Estimated by a model fitted to DFT

- Pmc21 ScAlN2(110) [wurtzite (10-10)] on Fm-3m AgBr(100): ML-predicted r²SCAN+rVV10 work of separation 1.08 J/m²
- Tl(0001) coating on ZrO<sub>2</sub>(111) (baddeleyite structure): ML-predicted r²SCAN+rVV10 (remark: this method failed a lab check: a work of adhesion's change between two substrates) work of separation 0.46 J/m²
- Ba<sub>4</sub>As<sub>2</sub>O(001) (I4/mmm) covered by LiZn(111) (Fd-3m): ML-predicted r²SCAN+rVV10 (remark: this method failed a lab check: work of separation) work of separation 0.93 J/m²
- CdF<sub>2</sub>(110) (Fm-3m) covered by ScPt<sub>3</sub>(100) (Pm-3m): ML-predicted r²SCAN+rVV10 (remark: this method failed a lab check: work of separation) work of separation 2.01 J/m²
- Pnma NiSi(001) on Pm-3m BaMoO3(100): ML-predicted r²SCAN+rVV10 work of separation 2.03 J/m²
- LaCuOS(101) (P4/nmm) covered by Pt<sub>2</sub>Si(100) (I4/mmm): ML-predicted r²SCAN+rVV10 (remark: this method failed a lab check: work of separation) work of separation 1.32 J/m²
- P42/mnm RuO2(110) on Fd-3m ScNi2(110): ML-predicted r²SCAN+rVV10 work of separation 4.26 J/m²
- P21/m V2O5(001) on Pna21 ZnGeN2(100): ML-predicted r²SCAN+rVV10 work of separation 0.74 J/m²
- TaN(100) (Fm-3m) covered by LiGa(100) (Fd-3m): ML-predicted r²SCAN+rVV10 work of separation 1.64 J/m²
- ScPt<sub>3</sub>(111) (Pm-3m) covered by Mo<sub>5</sub>Si<sub>3</sub>(101) (I4/mcm): ML-predicted r²SCAN+rVV10 work of separation 4.16 J/m²
- Rb<sub>2</sub>PtC<sub>2</sub>(10-10) (P-3m1) covered by Pa(101) (I4/mmm): ML-predicted r²SCAN+rVV10 (remark: this method failed a lab check: work of separation) work of separation 0.98 J/m²
- Al(100) (Fm-3m) covered by Ti<sub>5</sub>Al<sub>2</sub>C<sub>3</sub>(0001) (R-3m): ML-predicted r²SCAN+rVV10 work of separation 3.91 J/m²
- LiO(0001) (P6<sub>3</sub>/mmc) covered by 6H SiC(0001)B: ML-predicted r²SCAN+rVV10 work of separation 4.86 J/m²
- Fm-3m Ag(110) on P-43m Cu3TaS4(110): ML-predicted r²SCAN+rVV10 (remark: this method failed a lab check: work of separation) work of separation 0.95 J/m²
- Bi<sub>2</sub>Ir<sub>2</sub>O<sub>7</sub>(111) (Fd-3m) covered by HgIn(01-12) (R-3m): ML-predicted r²SCAN+rVV10 work of separation 1.41 J/m²
- Co<sub>2</sub>MnGe(100) (Fm-3m) covered by SrPd<sub>2</sub>(100) (Fd-3m): ML-predicted r²SCAN+rVV10 work of separation 3.28 J/m²
- Fm-3m Th(100) on I4/mmm Pa(110): ML-predicted r²SCAN+rVV10 work of separation 2.46 J/m²
- NbAs(101) (I4<sub>1</sub>md) covered by La(111) (Fm-3m): ML-predicted r²SCAN+rVV10 work of separation 3.02 J/m²
- RuSi(100) (P2<sub>1</sub>3) covered by Co<sub>2</sub>FeGa(111) (Fm-3m): ML-predicted r²SCAN+rVV10 (remark: this method failed a lab check: work of separation) work of separation 4.79 J/m²
- SrGa<sub>4</sub>(103) (I4/mmm) covered by Ti<sub>3</sub>InN(100) (Pm-3m): ML-predicted r²SCAN+rVV10 work of separation 2.22 J/m²
- Ti<sub>2</sub>InN(10-10) (P6<sub>3</sub>/mmc) covered by TaS<sub>2</sub>(0001) (P6<sub>3</sub>/mmc): ML-predicted r²SCAN+rVV10 work of separation 1.53 J/m²
- I-42d CaGeN2(001) on Fm-3m LiF(100): ML-predicted r²SCAN+rVV10 work of separation 0.63 J/m²
- CuGaSe<sub>2</sub>(110) (I-42d) covered by YScO<sub>3</sub>(001) (Pnma): ML-predicted r²SCAN+rVV10 work of separation 1.27 J/m²
- Hf<sub>3</sub>Al<sub>3</sub>C<sub>5</sub>(0001) (P6<sub>3</sub>/mmc) covered by VB<sub>2</sub>(10-11) (P6/mmm): ML-predicted r²SCAN+rVV10 work of separation 2.72 J/m²